formula & symmetry & system & method & remark & result \\
\hline
BaRa2ZrF10 & Cmcm & Zr on Ba's site & ML-hybrid DFT (HSE06) & further charges may be stable & transition level ε(−/0) measured from the VBM 7.84 eV \\
CdTe(001) covered by YAg & - & - & ML-DFT (r2SCAN) & - & interface energy -0.94 J/m2 \\
CdZn$_{2}$Te$_{3}$ & Cc & - & ML-DD-RSH-CAM with spin-orbit coupling & - & estimated E$_{gap}$ 2.10 eV \\
CsHgF$_{3}$(100) [Pm$\bar{3}$m]/VB$_{2}$(10$\bar{1}$1) [P6/mmm] stack & - & - & ML-r²SCAN+rVV10 & this method failed a lab check & interfacial work of separation 1.96 J/m2 \\